Estimates, from a fitted model

Columns: ML-estimated Young's modulus [GPa]; ML-estimated volume per atom [Å³ per atom]
Fe0.8Sb6.32W0.8712Rh0.0088: 123 23.5
Ho0.1Gd0.9B4: 293 10.40
barium nitride BaN10: 28.0 14.82
SiZr2TiSnC: 220 16.73
GeV: 226 14.52
iron nickel nitride Fe2NiN2 [Cmmm]: 208 9.55
F0.87Ga0.13 [Im-3m]: 27.0 14.14
RhSn3Ta4 intermetallic: 187 18.84